Neither calculated nor measured, every value below is a machine-learned model's estimate of what the named method would find. Some random noise has been added.

Turning to substitutional Si on the La site and an extra Hf atom between lattice sites on neighbouring sites in hexagonal La2O3, the surrogate HSE06 neutral-state binding energy amounts to 1.67 eV.
Within the surrogate HSE06 approximation, the binding energy (drop in energy from two distant neutral defects to one neutral pair) for Fe substituting for Be adjacent to As at a site normally held by O in BeO takes the value 6.3 eV.
The surrogate HSE06 data give the neutral binding energy (referenced to the two isolated neutral defects, positive if pairing is favoured) for a pair of adjacent defects in CaF2 (Fm-3m) comprising W on the Ca sublattice and the In_Ca substitutional defect as about 0.2 eV.
If surrogate HSE06 is used for the 1NN complex of Si occupying one C site with an interstitial vanadium atom in C, the resulting pairing energy (isolated neutral defects minus neutral pair, positive if bound) is about 1.12 eV.
Property: defect-defect binding energy; system: the Fe-on-Ge substitution next to one Si atom in place of a host O atom in rutile GeO2 (remark: all defects neutral); surrogate HSE06 value: 1.1 eV.
Note on the nearest-neighbour configuration of a single Ga atom replacing W and one F atom adsorbed on the sheet in monolayer WS2: pair dissociation energy (energy needed to split the neutral pair into isolated neutral defects) with surrogate HSE06 is 1.7 eV.
Based on surrogate HSE06, the neutral-state binding energy for a vacancy left by a missing Si atom in SiC (F-43m) after capturing Mn at an interstitial site is estimated at 8.5 eV.
The surrogate HSE06 value of the neutral-pair binding energy for C substituting for As adjacent to Cl substituting for As in GaAs (F-43m) is 1.88 eV.
Within the surrogate HSE06 approximation, the binding energy for C substituting for Be and an extra Fe atom between lattice sites side by side in BeO (remark: all defects neutral) takes the value 2.53 eV.
When the 1NN complex of a vacancy on the Mg sublattice with Sb occupying one Mg site in MgO (Fm-3m) is treated with surrogate HSE06, the pairing energy (isolated neutral defects minus neutral pair, positive if bound) is 5.6 eV.
